All results below come from a machine-learned surrogate that estimates what the named method would give; none is a calculation or measurement. Some random noise has been added.

ML-estimated HSE06 | interstitial Ti in the first coordination shell of W occupying one Si site in silicon | pair binding strength (energy by which the neutral pair lies below its separate neutral constituents) | 2.5 eV
[ML-estimated r2SCAN] The best-site segregation energy for one Ti atom in an interstitial position sitting between the amorphous Ta0.7Ga0.3O2.2 film and the Si(001) surface (remark: an idealized interface; a learned potential made the glass) is about -2.89 eV.
ML-estimated HSE06 puts the pairwise binding energy for a complex of one In atom in place of a host Si atom and substitutional Zn on the Ge site at nearest-neighbour separation in SiGe, ordered as zinc blende (the real alloy is random) (remark: all defects neutral) at 0.52 eV.
The relaxed work of separation for Pt(111) on SiO2(101) (α-cristobalite structure) with 4.9 atoms of F per square nanometre trapped beneath the film (remark: not checked against measurements), according to ML-estimated r2SCAN, is 0.6 J/m2.
For reference, the ML-estimated r2SCAN segregation energy (best interface site versus semiconductor bulk, negative values favour pile-up) for the ZrSi2/Ge(111) interface with an interstitial Zn atom (remark: an idealized interface) is -2.28 eV.
Within the ML-estimated HSE06 approximation, the binding energy for a single Ta atom replacing B directly beside the Nb-on-B substitution in zinc-blende BAs (remark: all defects neutral) takes the value about 2.2 eV.
Using ML-estimated r2SCAN, we find that the segregation energy (negative when the best interface site is more stable than a site inside the semiconductor) for an interstitial Na atom at an interface site in the Pb (fcc)/Ge(001) stack (remark: an idealized interface) is -1.8 eV.
Density functional theory with ML-estimated HSE06 puts the incremental interstitial binding energy for an extra Cr atom between lattice sites trapped by a vacant site bordered by three Se in substitutional positions in silicon (remark: all defects neutral) at about 0.8 eV.
